* amorphous SiLaOx (Si:La = 86:14): ML-r²SCAN with HSE06's shift (remark: a learned potential made the glass; this method failed a lab check) predicted Tauc gap 6.63 eV
* HgBeTe2 [Pna2_1, no. 33]: ML-r2SCAN meta-GGA shear modulus 24.4 GPa